Ca8Te7Se (F-43m), Zn on Ca's site, in the growth that favours it most
functional: ML-r²SCAN+rVV10 with HSE06 band edges
remark: further charges may be stable
formation energy with the Fermi level at midgap: 0.63 eV

scandium vanadate (ScVO4) (No. 63), H_i, in the growth that favours it most
functional: ML-r²SCAN with HSE06 band edges
remark: further charges may be stable
formation energy with the Fermi level at midgap: -0.13 eV

CaTaNbO6 (P21/c), H on O's site, in the growth that favours it most
functional: ML-r²SCAN with HSE06 band edges
remark: further charges may be stable
formation energy with the Fermi level at midgap: 0.01 eV

Ti3GeO8 (C222), terbium-on-titanium substitution
functional: an ML model of the study of a defect (r²SCAN, against HSE06's band edges)
remark: further charges may be stable
energy of formation of the defect with the Fermi energy at the gap centre, in the growth limit that favours it: 2.64 eV

KAcAl3S2O13 (No. 148), V_K, in the growth that favours it most
functional: ML-r²SCAN with HSE06 band edges
remark: further charges may be stable
formation energy with the Fermi level at midgap: -0.12 eV

CuVO3 (No. 148), Lu_V
functional: an ML model of the study of a defect (r²SCAN, against HSE06's band edges)
remark: further charges may be stable
energy of formation of the defect with the Fermi energy at the gap centre, in the growth limit that favours it: 2.83 eV

Li3Ga7Ge6N16 (P63), Te on N's site
functional: an ML model of the study of a defect (r²SCAN, against HSE06's band edges, with one trapped carrier's self-interaction removed)
remark: further charges may be stable
energy of formation of the defect with the Fermi energy at the gap centre, in the growth limit that favours it: 3.25 eV

Cu2Al2SeS3 (C2), S vacancy, in the growth that favours it most
functional: ML-r²SCAN with HSE06 band edges
remark: further charges may be stable
formation energy with the Fermi level at midgap: 2.22 eV

V2WO8 (Cm), interstitial V, in the growth that favours it most
functional: ML-r²SCAN with HSE06 band edges
remark: further charges may be stable
formation energy with the Fermi level at midgap: -1.83 eV

Sr6SnO8 (No. 225), Cl_O, in the growth that favours it most
functional: ML-r²SCAN with HSE06 band edges
remark: further charges may be stable
formation energy with the Fermi level at midgap: 0.21 eV

Li2CuScN2 (R-3m), boron-on-copper substitution
functional: an ML model of the study of a defect (r²SCAN, against HSE06's band edges, with one trapped carrier's self-interaction removed)
remark: further charges may be stable
energy of formation of the defect with the Fermi energy at the gap centre, in the growth limit that favours it: 3.09 eV

MgMnHfS4 (Imma), Li on Mg's site, in the growth that favours it most
functional: ML-r²SCAN+rVV10 with HSE06 band edges
remark: further charges may be stable
formation energy with the Fermi level at midgap: 0.29 eV

YBiPI3 (No. 143), H_i
functional: an ML model of the study of a defect (r²SCAN+rVV10, against HSE06's band edges)
remark: further charges may be stable
energy of formation of the defect with the Fermi energy at the gap centre, in the growth limit that favours it: 1.12 eV

magnesium metagermanate (MgGeO3) (No. 148), substitutional vanadium on the Ge site, in the growth that favours it most
functional: ML-r²SCAN with HSE06 band edges
remark: further charges may be stable
formation energy with the Fermi level at midgap: 0.36 eV

NaSr2Ti5PO15 (No. 1), Al_i
functional: an ML model of the study of a defect (r²SCAN, against HSE06's band edges, with one trapped carrier's self-interaction removed)
remark: further charges may be stable
energy of formation of the defect with the Fermi energy at the gap centre, in the growth limit that favours it: -2.06 eV

NbInC6N6O7 (Pna21), W on Nb's site, in the growth that favours it most
functional: ML-r²SCAN with HSE06 band edges
remark: further charges may be stable
formation energy with the Fermi level at midgap: -0.07 eV